ML estimates for possibly hypothetical materials (not calculations)

At the ML-r2SCAN+rVV10 level, CsCdSbSe3 (Cmc21) shows a valence-band density-of-states effective mass of 2.1 m0.